Crystal, Symmetry, Theory, Distance to the next valence band of its spin [eV]
lead gallium neptunium oxide Pb3Ga2NpO9, P-3m1, ML-r²SCAN, 0.05
GdAlMo2IrO10, P42nm, ML-r2SCAN+U, 0.00